an ML model of a dielectric-dependent hybrid with spin–orbit coupling gives the Na0.5K0.5NbO3/NaNb0.5Ta0.5O3 heterojunction (substrate: SrTiO3(001)) (remark: this method failed a lab check) a CBM of the second layer relative to the first layer of 0.57 eV.
ML-r2SCAN+rVV10 gives trigonal KCaLaBr6 (P-31c) a ΔHf of -2.21 eV/atom.
ML-r2SCAN+rVV10 gives a neutral S vacancy in Ta4MoS10 (Cmcm) (S-rich) a formation energy E_f of 2.75 eV.
ML-r2SCAN+D4 predicts that the (11-1) surface of W5S7O3 (C2/m) has an E_vac − E_VBM of 5.39 eV.
ML-r2SCAN+U predicts that triclinic BaY2Nb4O14 (P-1) has a predicted electronic band gap of 4.09 eV.
ML-r2SCAN+rVV10 gives P-3m1 Ba5Ta4O15(0001) on P-3m1 Nd2O2S(01-11) (remark: this method failed a lab check) an interfacial work of separation of 0.65 J/m².
ML-r2SCAN+rVV10 predicts that tetragonal Rb8Hg2Al5VTe16 (P-42m) has a ΔHf of -0.84 eV/atom.
ML-r2SCAN with HSE06 band edges gives S vacancy in Ca2SnGeS4 (Cm) (in the growth that favours it most) (remark: further charges may be stable) a defect formation energy at mid-gap of 1.78 eV.